# A fitted model's guesses for possibly hypothetical materials (not calculations)

[ML-r2SCAN] orthorhombic Mg₂Sc₃Si (Cmmm, orthorhombic): shear modulus = 37.0 GPa
[ML-vdW-DF-cx] trigonal Ba₁₈Ga₁₇AlSe₁₈S₂₇ (P3m1, trigonal): predicted band gap = 1.38 eV
[ML-r2SCAN+rVV10] orthorhombic BaMgHgSb₂ (Pnma, orthorhombic), temperature: 300: mean lattice thermal conductivity with one isotope of each element at 300 K by the Boltzmann equation in r2SCAN = 0.59 W/(m K)
[ML-r2SCAN] orthorhombic Cs₃ReO₅ (P2₁2₁2₁, orthorhombic): formation energy = -1.93 eV/atom
[ML-r2SCAN] orthorhombic Ti₃LiO₇ (C222₁, orthorhombic): predicted band gap = 0.00 eV
[ML-r2SCAN] monoclinic Ba₅Nd₃AgSe₂F₃₀ (P2₁/c, monoclinic): hole mass = 27.3 m_e
[ML-DD-RSH-CAM] tetragonal Ag₂CdSiTe₄ (I4̄2m, tetragonal), Co(Cd) defect (remark: further charges may be stable): transition level above valence band (0/-1) = 1.20 eV
[ML-r2SCAN] Tm3B3C (Cmcm): phonon-limited resistivity at 300 K = 68 μΩ cm
[ML-HSE06] rhombohedral scandium carbodiimide (R3̄c, rhombohedral), V(N) defect (remark: further charges may be stable): transition level above valence band (+1/0) = 3.78 eV
[ML-r2SCAN] orthorhombic Hf₄Si₃As₉ (Pmma, orthorhombic): phonon-limited resistivity at 300 K = 36.8 μΩ cm
[ML-HSE06] CuBe15O16 (Ama2): predicted band gap = 3.54 eV
[ML-r2SCAN+rVV10] BL LiNH₃I (remark: this method failed a lab check): work of separation = 0.272 J/m²
[ML-r2SCAN+rVV10] As₄Sb₅₂Se₄₄ glass (at.%) (remark: a learned potential made the glass): Young's modulus = 23.2 GPa
[ML-r2SCAN] Mn (Im-3m), dilute Bi solute: heat of solution from its element = 1.18 eV
[ML-r2SCAN] trigonal BaLuFO₂ (P3₁, trigonal): electronic permittivity by r2SCAN = 3.50
[ML-r2SCAN] tetragonal Lu₂CuSb₂ (P4̄m2, tetragonal): bulk modulus = 77 GPa